Surrogate-model predictions

P42/mnm MgSb2O6(001) on P42/mnm SnO2(110); estimated r2SCAN+rVV10; ideal work of separation: 1.97 J/m²
L12 ScRh3(110) grown on cubic ZrOS(110); estimated r2SCAN+rVV10 (remark: this method failed a lab check: work of separation); ideal work of separation: 2.37 J/m²